Surrogate-model predictions

When Fm-3m MgSe(100) on F-43m SiGe(110) is calculated with ML-estimated r2SCAN+rVV10, the ideal work of separation (W_sep) is 0.7 J m-2.

When tetragonal SrNb4O6(001) with a hexagonal NbSe2(0001) overlayer is calculated with ML-estimated r2SCAN+rVV10, the ideal work of separation (W_sep) is 1.5 J m-2.

We ran ML-estimated r2SCAN+rVV10 on orthorhombic Ta5B6(010) with a cubic Ca(111) overlayer and found that its ideal work of separation (W_sep) is 3 J m-2.

When orthorhombic Ba2PdF6(100) with an orthorhombic Ba2In2O5(100) overlayer is calculated with ML-estimated r2SCAN+rVV10, the ideal work of separation (W_sep) is 1.8 J m-2.

When Pt3Sn(111) bonded to V2O5(001) is calculated with ML-estimated r2SCAN+rVV10 (remark: this method failed a lab check: a work of adhesion's change between two substrates), the separation work is 0.8 J m-2.

When trigonal CaMg2Bi2(0001) with a hexagonal Ho(10-11) overlayer is calculated with ML-estimated r2SCAN+rVV10 (remark: this method failed a lab check: work of separation), the ideal work of separation (W_sep) is 1.5 J m-2.

When Sr(111) bonded to rock salt-type TaN(110) is calculated with ML-estimated r2SCAN+rVV10 (remark: this method has passed no lab check, and failed one on pairs that react), the separation work is 2.5 J m-2.

When sillenite-type Bi12GeO20(110) with a hexagonal NiAs(10-10) overlayer is calculated with ML-estimated r2SCAN+rVV10 (remark: this method failed a lab check: work of separation), the ideal work of separation (W_sep) is 0.6 J m-2.

When cubic MgPd(100) with a monoclinic CuAl(10-1) overlayer is calculated with ML-estimated r2SCAN+rVV10, the ideal work of separation (W_sep) is 3.6 J m-2.

When I41/amd MoB(001) on Im-3m W(111) is calculated with ML-estimated r2SCAN+rVV10, the ideal work of separation (W_sep) is 4.8 J m-2.

When rhombohedral RbSmS2(0001) with a hexagonal ZrNi3(10-10) overlayer is calculated with ML-estimated r2SCAN+rVV10 (remark: this method failed a lab check: work of separation), the ideal work of separation (W_sep) is 0.4 J m-2.

We ran ML-estimated r2SCAN+rVV10 on Cd(0001) bonded to TaB(111) (remark: this method has passed no lab check, and failed one on pairs that react) and found that its separation work is 2.1 J m-2.

We ran ML-estimated r2SCAN+rVV10 on Zr(0001) bonded to IrO2(101) (remark: this method has passed no lab check, and failed one on pairs that react) and found that its separation work is 6.4 J m-2.

When R-3 ZnSnF6(01-12) on R-3c PrAlO3(10-14) is calculated with ML-estimated r2SCAN+rVV10, the ideal work of separation (W_sep) is 1.4 J m-2.

We ran ML-estimated r2SCAN+rVV10 on cubic HoTe(100) with a hexagonal Ho(0001) overlayer and found that its ideal work of separation (W_sep) is 1.5 J m-2.

We ran ML-estimated r2SCAN+rVV10 on tetragonal SrCu2O2(100) with a hexagonal Ti3Se4(10-10) overlayer (remark: this method failed a lab check: work of separation) and found that its ideal work of separation (W_sep) is 1.5 J m-2.

We ran ML-estimated r2SCAN+rVV10 on La(111) bonded to Si2N2O(110) (remark: this method failed its lab check) and found that its separation work is 2.6 J m-2.

We ran ML-estimated r2SCAN+rVV10 on tetragonal YSi2(001) with a tetragonal Pt2Si(100) overlayer and found that its ideal work of separation (W_sep) is 2.9 J m-2.

When tetragonal InPS4(100) with a hexagonal WC(10-10) overlayer is calculated with ML-estimated r2SCAN+rVV10 (remark: this method failed a lab check: work of separation), the ideal work of separation (W_sep) is 1.2 J m-2.

When chalcopyrite CuAlTe2(110) with a skutterudite IrAs3(110) overlayer is calculated with ML-estimated r2SCAN+rVV10, the ideal work of separation (W_sep) is 1.4 J m-2.